Task: estimate the ML-DFT-r2SCAN result for La2Ni3 in contact with SiGe(100).
Answer: specific interfacial energy -1.37 J m⁻²

Task: estimate the ML-r2SCAN+rVV10 result for an As(01-12) contact to ML PtTe2.
Answer: rigid work of separation 0.38 J m⁻²

Task: estimate the ML-DFT-r2SCAN result for Ga7SiPt16 (#156).
Answer: ΔEf -0.56 eV per atom

Q: What does ML-DFT-r2SCAN give for largely disordered LuZr deposited on a-ZrO2, with 4.5 O/nm² at the interface (remark: a learned potential made the glass; this method failed a lab check)?
A: The Φm,eff is 3.43 eV.

Task: estimate the ML-DFT-r2SCAN result for ordered Ta0.5Nb0.5CAs (#99).
Answer: ΔEf -0.39 eV per atom

Task: estimate the ML-PBEsol+SOC result for Ni2Co2Y (#139).
Answer: intrinsic resistivity at 300 K 13.0 μΩ cm

Task: estimate the ML-DFT-r2SCAN result for the beryllium–silver anti-site defect pair in BeAg2SiS4 (#121) (charge: 0).
Answer: close anti-site pair energy 0.41 eV

Q: What does ML-DFT-r2SCAN give for a (001)-oriented surface of PbSr2SiN4 (#121)?
A: The specific surface energy is 0.90 J m⁻².

Task: estimate the ML-r2SCAN+rVV10 with HSE06 band edges result for Cu3Au(111) on WO3(010) (monoclinic tungsten trioxide structure).
Answer: barrier height ΦBn 0.04 eV

Q: What does ML-DFT-r2SCAN give for Ru3Th7 (#186)?
A: The intrinsic resistivity at 300 K is 243 μΩ cm.

Q: What does ML-DFT-HSE06 give for Mo3ZnV7O21 (#82)?
A: The high-frequency dielectric constant is 6.43.

Task: estimate the ML-DFT-HSE06 result for a (110)-oriented surface of Al6MgSiAs8 (#31) (from the bulk band edges).
Answer: valence band maximum below the vacuum level 5.59 eV